# Predictions of a model fitted to DFT

ML-DFT-r2SCAN gives MgYAlS4 (I-4, No. 82) a maximum longitudinal piezoelectric voltage coefficient of 101 mV m/N.

ML-r2SCAN+rVV10 and r2SCAN gives Ag2CuTaTe4 (P-42m, No. 111) a maximum longitudinal piezoelectric voltage coefficient of 64 mV m/N.

ML-r2SCAN+U and HSE06 gives FrNdNiWO6 (P21, No. 4) a maximum longitudinal piezoelectric voltage coefficient of 30 mV m/N.

ML-DFT-r2SCAN predicts that BaLaMgNbO6 (Pc, No. 7) has a maximum longitudinal piezoelectric voltage coefficient of 9 mV m/N.

ML-DFT-r2SCAN predicts that Na3SbO3 (I-43m, No. 217) has a maximum longitudinal piezoelectric voltage coefficient of 8 mV m/N.

ML-r2SCAN+U and HSE06 predicts that CaZnNiTi3O9 (P3, No. 143) has a maximum longitudinal piezoelectric voltage coefficient of 10 mV m/N.

ML-DFT-r2SCAN gives CsGe3O(AsO4)(As2O7)2 (Cm) a maximum longitudinal piezoelectric voltage coefficient of 28 mV m/N.

ML-DFT-r2SCAN gives BaSrCd2F8 (I-4, No. 82) a maximum longitudinal piezoelectric voltage coefficient of 49 mV m/N.

ML-DFT-r2SCAN predicts that VGaO4 (I-4) has a maximum longitudinal piezoelectric voltage coefficient of 175 mV m/N.

ML-r2SCAN+U and HSE06 gives AgScP2O7 (C2, No. 5) a maximum longitudinal piezoelectric voltage coefficient of 53 mV m/N.

ML-DFT-r2SCAN predicts that Rb2LiAsO4 (Cmc21) has a maximum longitudinal piezoelectric voltage coefficient of 36 mV m/N.

ML-DFT-r2SCAN gives Tb3ScO6 (Cmc21, No. 36) a maximum longitudinal piezoelectric voltage coefficient of 24 mV m/N.

ML-DFT-r2SCAN predicts that Ge4AsTe4 (Cm) has a maximum longitudinal piezoelectric voltage coefficient of 116 mV m/N.

ML-DFT-r2SCAN predicts that MgInON (Pca21, No. 29) has a maximum longitudinal piezoelectric voltage coefficient of 110 mV m/N.

ML-r2SCAN+rVV10 and r2SCAN predicts that CdTeSe3 (Pna21) has a maximum longitudinal piezoelectric voltage coefficient of 161 mV m/N.

ML-r2SCAN+rVV10 and r2SCAN predicts that ordered CaSe0.5S0.5 (R3m, No. 160) has a maximum longitudinal piezoelectric voltage coefficient of 184 mV m/N.